Ba8Sr3MnGe4Se16 (space group Imm2) by ML-DFT-r2SCAN => bulk modulus B 37.0 GPa
LaAu7Co5 (space group Imm2) by ML-DFT-r2SCAN => bulk modulus B 137 GPa
MgAu3Al5 (space group P4/nmm) by ML-DFT-r2SCAN => bulk modulus B 103 GPa
RhZn8 (space group I4/mmm) by ML-DFT-r2SCAN => bulk modulus B 116 GPa
MgGa2Se2S2 (space group R-3m) by ML-r²SCAN+rVV10 => bulk modulus B 39.3 GPa
YMoAlC (space group P-1) by ML-DFT-r2SCAN => bulk modulus B 125 GPa
In2ON (space group P-1) by ML-DFT-r2SCAN => bulk modulus B 105 GPa
Ba2Sr3Ca4 (space group C2/m) by ML-DFT-r2SCAN => bulk modulus B 12.4 GPa